LiIr₅S₈ (F4̄3m, No. 216) was studied in ML-r2SCAN, where its resistivity–mean free path product (ρλ) equals 49.7 ×10⁻¹⁶ Ω m². Within ML-r2SCAN, CuZnP2O7 (I222) (at 300 K) is found to have an isochoric volumetric heat capacity of 2.41 MJ/(m³ K). Within ML-r²SCAN+U shifted to the HSE06 gap, AgSmMgWO₆ (P2₁, No. 4) is found to have an α_direct at λ = 589 nm of 0.0 per μm. Within ML-r2SCAN, NiMnO3 (R-3c) is found to have a paramagnetic Curie–Weiss temperature of -308 K. Within ML-r²SCAN + spin-orbit coupling, Ra₂Sr₃CaMg₂Si₄O₁₆ (P3m1, No. 156) is found to have a magnitude of the valence-band spin splitting of 0.04 meV. Ca₃Sb₂Ga₄ (C2/m, No. 12) was studied in ML-r2SCAN, where its interband contribution to ε_2 at 1.25 eV equals 12.6. Within ML-r²SCAN+U, YO₂ (Pnma, No. 62) is found to have a hole effective mass along [001] of 1.89 mₑ. Within ML-r2SCAN, FeNbNiGe (F4̄3m, No. 216) is found to have a R at λ = 650 nm of 49.9 %.